A fitted model's guesses for real and hypothetical materials (not simulated directly):

* triclinic Ca1 Ni3 O24 Si8 Sr4 (space group No. 2): ML-HSE06 hybrid DFT ε_∞ 2.9
* monoclinic Al1 Cs1 Hg1 Te3 (space group No. 14): ML-r2SCAN meta-GGA modulus of rigidity (G) 7 GPa
* trigonal Cr3 Ga1 S6 (space group No. 156): ML-HSE06 hybrid DFT estimated band gap 1.6 eV
* glassy Ca0.43Mg0.35Si0.22: ML-r2SCAN meta-GGA (remark: a learned potential made the glass) energy of formation from the elements -0.2 eV atom⁻¹
* Ba3Ga2Te6 (space group C2/c), (001) surface, from the bulk band edges: ML-r2SCAN+rVV10 E_vac − E_VBM 4.7 eV
* orthorhombic Cs1 Pd1 Sn1 (space group No. 62): ML-r2SCAN+rVV10 ΔH_f -0.3 eV atom⁻¹
* Ni(111)/InTaO4(010) (wolframite structure) interface: ML-r2SCAN+rVV10 with HSE06 band edges electron Schottky barrier 1.9 eV
* Ti3MnFe3AuC2 (space group P3m1), (01-13) surface: an ML model of the study of adsorption in HSE06+D4 (starting from r2SCAN's structures) adsorption energy of sulfur from HSE06 with the D4 dispersion correction -3.2 eV